Machine-learning estimates, not calculations

estimated HSE06 hybrid DFT gives the Lu_{Hf}–O_{i} center in monoclinic hafnia (No. 14) an E_bind (energy cost of separating the pair) for Lu_{Hf}^{-} + O_{i}^{+} -> (Lu_{Hf}–O_{i})^{0} of 0.61 eV.